According to ML-r²SCAN+rVV10, the AlAgSiS₄(103) surface [I4̄] has an ionization potential of 6.27 eV.
According to ML-DFT (r2SCAN), the (010) surface of Bi2MgHfO6 [P21/c] has an ionization potential of 5.81 eV.
According to ML-r²SCAN+rVV10, the NiBa₂Se₃(201̄) surface [C2/m] has an ionization potential of 3.99 eV.
According to ML-r²SCAN+U+rVV10, the (-212) surface of C9H7IN2O [P-1] has an ionization potential of 5.63 eV.